Approximate values: calculated results with some random noise added.

For a complex of a vanadium-for-Si substitution and a Mg-for-Si substitution in 4H-SiC, approximate r2SCAN meta-GGA gives the binding energy Eb (Mg_{Si}^2- + vanadium_{Si}^0 -> (Mg_{Si}–vanadium_{Si})^2-, energy released on pairing) as about 0.47 eV.
The short answer is that the approximate HSE06 hybrid DFT binding energy Eb (Fermi level in the middle of the gap, energy released on pairing) for the C_{O}–Al_{Zr} complex in monoclinic ZrO2 (#14) is 2.9 eV.
Method: approximate HSE06 hybrid DFT; property: binding energy Eb (Be_{Ga}^1- + Si_{Ga}^1+ -> (Be_{Ga}–Si_{Ga})^0, energy released on pairing); structure: the Si_{Ga}–Be_{Ga} complex in CuAu-I ordered In0.5Ga0.5As (#115, atomically ordered alloy) (remark: Be_Ga–Si_Ga(0) can rearrange into a lower defect); value: 0.44 eV.
Density functional theory with approximate PBE0 puts the binding energy Eb (Mg_{Ga}^1- + v_{Ga}^2- -> (Mg_{Ga}–v_{Ga})^3-, energy released on pairing) for the v_{Ga}–Mg_{Ga} complex in monoclinic Ga2O3 (remark: Mg_Ga–v_Ga(-3) may not be converged; Mg_Ga–v_Ga can rearrange into a lower defect; the host may rearrange around v_Ga(-2); v_Ga can rearrange into a lower defect) at -0.57 eV.
This section concerns the v_{Ga}–Mn_{Ga} complex in hexagonal GaN, whose binding energy Eb (Mn_{Ga}^1+ + v_{Ga}^1+ -> (Mn_{Ga}–v_{Ga})^2+, energy released on pairing) in approximate HSE06 hybrid DFT is 0.75 eV.
With exchange and correlation described by approximate HSE06 hybrid DFT, the binding energy Eb (Fermi level in the middle of the gap, energy released on pairing) for the v_{In}–O_{P} complex in zinc-blende InP (#216) (remark: O_P–v_In can rearrange into a lower defect; v_In can rearrange into a lower defect) is about 2.2 eV.
In approximate PBE0, the binding energy Eb (Si_{Y}^2+ + Zr_{Y}^1+ -> (Si_{Y}–Zr_{Y})^3+, energy released on pairing) associated with the Zr_{Y}–Si_{Y} complex in cubic Y2O3 is about -0.36 eV.
The short answer is that the approximate HSE06 hybrid DFT binding energy Eb (Fermi level at the valence band maximum, energy released on pairing) for the Na_{i}–C_{Si} complex in α-quartz SiO2 (remark: C_Si–Na_i can rearrange into a lower defect) is -0.85 eV.
The binding energy Eb (S_{O}^2+ + Si_{Ga}^1+ -> (S_{O}–Si_{Ga})^3+, energy released on pairing) that approximate PBE0 assigns to S on O's site next to Si on Ga's site in beta-Ga2O3 (C2/m) is -1.7 eV.
The binding energy Eb (Fermi level at the conduction band minimum, energy released on pairing) obtained with approximate HSE06 hybrid DFT for the Zr_{Hf}–Mg_{Hf} complex in HfO2 (#29) is about -0.03 eV.
When the N_{i}–Ta_{Hf} complex in monoclinic HfO2 (#14) (remark: Ta_Hf–N_i can rearrange into a lower defect; N_i can rearrange into a lower defect) is treated with approximate PBE0, the binding energy Eb (Ta_{Hf}^1+ + N_{i}^1- -> (Ta_{Hf}–N_{i})^0, energy released on pairing) is about 0.7 eV.
According to approximate HSE06 hybrid DFT, the binding energy Eb (Fermi level at the conduction band minimum, energy released on pairing) for the H_{i}–Al_{Ge} complex in Ge-I equals 0.34 eV.
Based on approximate PBE0, the binding energy Eb (N_{O}^0 + v_{Al}^2- -> (N_{O}–v_{Al})^2-, energy released on pairing) for the v_{Al}–N_{O} complex in theta-Al2O3 (remark: N_O–v_Al can rearrange into a lower defect) is estimated at about 1.02 eV.
